Surrogate-model predictions

Within ML-estimated r²SCAN+rVV10, TiIr3(111) deposited on LaRh2(111) is found to have a work of separation of 3.8 J/m².
Within ML-estimated r²SCAN+rVV10, CsHgF3(100) deposited on Li3Sb(100) is found to have a work of separation of 2.88 J/m².
Hf(10-10) deposited on HfMo2(110) was studied in ML-estimated r²SCAN+rVV10, where its work of separation equals 4.48 J/m².
RuAl(111) deposited on MoP(10-11) was studied in ML-estimated r²SCAN+rVV10, where its work of separation equals 4.25 J/m².
monoclinic MoO2(010) deposited on MgSiN2(010) was studied in ML-estimated r²SCAN+rVV10 (remark: this method failed a lab check: work of separation), where its work of separation equals 1.93 J/m².
MgF2(100) deposited on Mg2SiO4(100) was studied in ML-estimated r²SCAN+rVV10, where its work of separation equals 1.54 J/m².
Within ML-estimated r²SCAN+rVV10, Si(110) deposited on Bi2S3(100) is found to have a work of separation of 1.24 J/m².
Within ML-estimated r²SCAN+rVV10, RuAs2(010) deposited on NaRhO2(0001) is found to have a work of separation of 0.88 J/m².